TlAlP2Se6 (C2) by ML-r²SCAN and r²SCAN+rVV10 => electronic permittivity 7.1
Na5LaSe4 (P1) by ML-r²SCAN => electronic permittivity by r2SCAN 4.4
Y10Al41Co9 (C2/c) by ML-r²SCAN => plasma frequency 1.9 eV
ZnCu6Zr (P-1) by ML-r²SCAN => bulk modulus 143 GPa
Np2SbSe (R-3m) by ML-r²SCAN+rVV10 => shear modulus 37 GPa
L12 ScRh3(111)/cubic CdF2(111) by ML-r²SCAN+rVV10 with HSE06 band edges (remark: this method failed a lab check) => electron barrier 0.3 eV
Sn6H6IrC2N2O5 (P-1) by ML-r²SCAN+rVV10 => hole mass 1.6 m_e
Sr5Sn2O9 (P42/mnm) by ML-r²SCAN => bulk modulus 110 GPa